A fitted model's guesses for materials that may not exist (not first-principles results):

[ML-r²SCAN] glassy Ge-Al-Ti-O (cation ratio Ge:Al:Ti = 86:9:5) (remark: a learned potential made the glass): static dielectric constant = 6.07
[ML-r²SCAN] amorphous Lu51Al49 oxide (remark: a learned potential made the glass): static dielectric constant = 11.9
[ML-r²SCAN] glassy S-Se-In (40 at.% Se and 19 at.% In, balance S) (remark: a learned potential made the glass): static dielectric constant = 12.7
[ML-r²SCAN] glassy Si-Se-S (27 at.% Se and 13 at.% S, balance Si) (remark: a learned potential made the glass): static dielectric constant = 9.1
[ML-r²SCAN] glassy lanthanum hafnium zirconium oxide (La₀.₄₄Hf₀.₃₆Zr₀.₂O₁.₇₈) (remark: a learned potential made the glass): static dielectric constant = 22.9
[ML-r²SCAN] amorphous Nb69Fe17Si14 oxide (remark: a learned potential made the glass): static dielectric constant = 18.0
[ML-r²SCAN] glassy Sb-In-S-Te (28 at.% In, 20 at.% S and 17 at.% Te, balance Sb) (remark: a learned potential made the glass): static dielectric constant = 35.6
[ML-r²SCAN] glassy Se-Zn-Si (33 at.% Zn and 6 at.% Si, balance Se) (remark: a learned potential made the glass): static dielectric constant = 10.6
[ML-r²SCAN] amorphous Ge90Ti5In5 oxide (remark: a learned potential made the glass): static dielectric constant = 6.29
[ML-r²SCAN] amorphous Co94C6 at 2.326 g/cm³ (remark: a learned potential made the glass): static dielectric constant = 14.4
[ML-r²SCAN] amorphous Fe84Si16 oxynitride with 60% N (remark: a learned potential made the glass): static dielectric constant = 15.9
[ML-r²SCAN] glassy Hf-Nb-Ti-O (cation ratio Hf:Nb:Ti = 81:11:8) (remark: a learned potential made the glass): static dielectric constant = 20.3
[ML-r²SCAN] glassy SiN₀.₅₁₅ (density 2.604 g/cm³) (remark: a learned potential made the glass): static dielectric constant = 13.5
[ML-r²SCAN] amorphous Ba51Ti24W17Ge8 oxide (remark: a learned potential made the glass): static dielectric constant = 13.2
[ML-r²SCAN] glassy zirconium tantalum magnesium silicon oxide (Zr₀.₄₄Ta₀.₂₄Mg₀.₂₃Si₀.₀₉O₁.₈₉) (remark: a learned potential made the glass): static dielectric constant = 17.9
[ML-r²SCAN] amorphous Al65Ca35 oxide (remark: a learned potential made the glass): static dielectric constant = 9.8
[ML-r²SCAN] amorphous Ir73Si21Sc6 oxide (remark: a learned potential made the glass): static dielectric constant = 11.6
[ML-r²SCAN] glassy Te-Ga-Zr (13 at.% Ga and 10 at.% Zr, balance Te) (remark: a learned potential made the glass): static dielectric constant = 26.5
[ML-r²SCAN] amorphous In55Ge29Ni16 oxide (remark: a learned potential made the glass): static dielectric constant = 13.5
[ML-r²SCAN] glassy Te-Lu-As-Ge (26 at.% Lu, 23 at.% As and 11 at.% Ge, balance Te) (remark: a learned potential made the glass): static dielectric constant = 20.1
[ML-r²SCAN] glassy IGTO (Ga:In:Sn = 42:39:19) (remark: a learned potential made the glass): static dielectric constant = 14.2
[ML-r²SCAN] amorphous Ge19Sb42Se39 (remark: a learned potential made the glass): static dielectric constant = 28.1
[ML-r²SCAN] glassy (Ti₀.₉₂Te₀.₀₈)O₂ (remark: a learned potential made the glass): static dielectric constant = 31.1
[ML-r²SCAN] amorphous Ge27Sb40Ga33 (remark: a learned potential made the glass): static dielectric constant = 24.4
[ML-r²SCAN] glassy Ti-La-Mg-O (cation ratio Ti:La:Mg = 76:19:5) (remark: a learned potential made the glass): static dielectric constant = 28.8
[ML-r²SCAN] amorphous Hf65Y29Al6 oxynitride with 40% N (remark: a learned potential made the glass): static dielectric constant = 21.8
[ML-r²SCAN] amorphous Y65Nb26W9 oxide (remark: a learned potential made the glass): static dielectric constant = 20.1
[ML-r²SCAN] glassy hafnium indium silicon oxide (Hf₀.₄₄In₀.₄₃Si₀.₁₃O₁.₇₈₅) (remark: a learned potential made the glass): static dielectric constant = 15.6
[ML-r²SCAN] glassy zirconium silicon tungsten oxide (Zr₀.₆₁Si₀.₂₃W₀.₁₆O₂.₁₆) (remark: a learned potential made the glass): static dielectric constant = 14.5
[ML-r²SCAN] amorphous In76Co16Au5Zn3 oxide (remark: a learned potential made the glass): static dielectric constant = 16.2
[ML-r²SCAN] amorphous In68As26Ga6 oxide (remark: a learned potential made the glass): static dielectric constant = 14.1
[ML-r²SCAN] amorphous Sb20Ag9Ge18Se53 (remark: a learned potential made the glass): static dielectric constant = 20.5